Estimated by a model fitted to DFT

monoclinic HfO2 (P21/c), interstitial Co next to interstitial O by estimated HSE06 → Eb (positive = bound) for Co_i^{3+} + O_i^{0} ⇌ (Co_i-O_i)^{3+} 0.34 eV
α-Al2O3 (R-3c), C on O's site next to interstitial O by surrogate HSE06 → Eb (positive = bound) for C_O^{6+} + O_i^{0} ⇌ (C_O-O_i)^{6+} 2.26 eV
Si, F_Si–Ge_Si by ML-estimated HSE06 → Eb (positive = bound) for F_Si^{2+} + Ge_Si^{0} ⇌ (F_Si-Ge_Si)^{2+} 0.36 eV